Surrogate-model predictions

diamond-cubic Ge [Fd-3m], S-on-Ge substitution next to the Zn-on-Ge substitution by ML-HSE06 → charge-neutral pair binding energy 2.47 eV
polar orthorhombic HfO2, Be on the Hf site paired with Lu on the Hf site by estimated HSE06 → energy gain upon Be_Hf(-2) + Lu_Hf(-1) → Be_Hf–Lu_Hf(-3) -0.1 eV